Predictions of a model fitted to DFT for possibly hypothetical materials (not calculations):

monoclinic Sr3GaAs4Pd12 (P21/m) by ML-r²SCAN -> interband ε2 (0.5 eV) 70